Values estimated by a neural network for possibly hypothetical materials (not simulated directly).

crystal; space group; theory; phonon free energy F_ph(298 K) [meV per atom]
Mn₂BaAsSb; #107; ML-r²SCAN; -44
strontium scandium sulfide SrSc₂S₄; #11; ML-r²SCAN; -3
barium strontium scandium fluoride BaSrSc₂F₁₀; #139; ML-r²SCAN; 14
AgCu2NbSe4; P-1; ML-r2SCAN+rVV10; -37
Nb₃Ba₃Cs₃Se₄S₈; #6; ML-r2SCAN+rVV10; -41
TlHgSe; P21/c; ML-r²SCAN; -97
lanthanum yttrium ruthenium oxide LaYRu₂O₇; #10; ML-r²SCAN; 35
lithium zinc manganese sulfide Li₂ZnMnS₄; #121; ML-r²SCAN; 4
strontium titanium nitride SrTi₃N₈; #1; ML-r2SCAN+U; 58
BSi₃C₃N; #6; ML-r²SCAN; 112
CrYSiO₅; #15; ML-r²SCAN; 63
lanthanum bismuth oxide LaBiO₃; #62; ML-r²SCAN; 0